Estimates, from a fitted model

# ML-estimated second-order elastic constant C12 [GPa]; ML-estimated volume per atom [Å³]; ML-estimated formation enthalpy per atom [eV/atom]; ML-estimated modulus of elasticity [GPa]; ML-estimated thermal conductivity [W/(cm K)]
silver scandium telluride (AgScTe₂) | 39.2 27 -0.9 54 0.0100
FO2 | 4.64 13.9 -0.03 13 0.0249
Mn₃Cu₂PSe₂₂ | 17.6 27 -0.22 29 0.0118
sodium cesium bromide (NaCsBr₂) | 9.3 35 -2.0 21 0.0072
chromium tin carbide (Cr₅SnC₂) | 106 11.3 -0.10 250 0.084
niobium iron iodide (Nb₂FeI) | 61 19.6 -0.22 90 0.062
terbium samarium arsenide (Tb₀.₉₄Sm₀.₀₆As) | 26.3 25 -1.6 130 0.0403
AlAsSe₄ (P3₁21) | 2.84 27 -0.45 29 0.0153